Estimated by a model fitted to DFT

We ran ML-hybrid DFT (HSE06) on the In-Cu pair (In_Hf–Cuᵢ) in hafnium dioxide in Pca2₁ and found that its E_bind (In_Hf⁻ + Cuᵢ⁺ ⇌ (In_Hf-Cuᵢ)⁰, positive = bound) is 0.4 eV.
When F on O's site next to Sc on Si's site in α-quartz SiO2 in P3221 is calculated with ML-predicted hybrid DFT (HSE06) (remark: shallow levels aren't counted), the (0/2−) charge transition level above the VBM is 6.56 eV.
When the Mg-Se pair (Mg_Si–Se_C) in 4H-carborundum is calculated with ML-estimated hybrid DFT (HSE06), the E_bind (Fermi level at the valence band maximum, positive = bound) is 0.92 eV.
We ran ML-hybrid DFT (HSE06) on the Ca-Mo pair (Ca_Ga–Mo_Ga) in β-gallia in C2/m and found that its E_bind (Ca_Ga⁻ + Mo_Ga⁺ ⇌ (Ca_Ga-Mo_Ga)⁰, positive = bound) is 0.53 eV.
When the As-vacancy pair (As_Al–Vac_O) in theta-aluminium oxide in C2/m is calculated with ML-predicted hybrid DFT (HSE06), the E_bind (neutral pair from neutral constituents, positive = bound) is 1.59 eV.
We ran ML-estimated hybrid DFT (HSE06) on the La-N pair (La_Hf–Nᵢ) in ordered Hf₀.₅Zr₀.₅O₂ in Pc (an ordered alloy) and found that its E_bind (La_Hf⁰ + Nᵢ³⁺ ⇌ (La_Hf-Nᵢ)³⁺, positive = bound) is 0.84 eV.